Estimated by a model fitted to DFT

At the surrogate HSE06 level, As on the O sublattice with substitutional Sr on the Hf site as its nearest neighbour in monoclinic HfO2 in P21/c shows a charge-conserving binding energy for As_O(+1) + Sr_Hf(-2) → As_O–Sr_Hf(-1) of 1.18 eV.
At the estimated HSE06 level, O substituting for Ga and the O vacancy on neighbouring sites in β-Ga2O3 shows a complex binding energy with E_F at mid-gap of 1.57 eV.
According to ML-estimated HSE06, the Li_Ga-Zr_Ga complex in α-GaN has a neutral complex dissociation energy of 3.34 eV.
At the ML-estimated HSE06 level, one Ga atom in place of a host Si atom with Pd at a site normally held by Si as its nearest neighbour in c-Si shows a complex binding energy with E_F at the conduction band's bottom of 0.08 eV.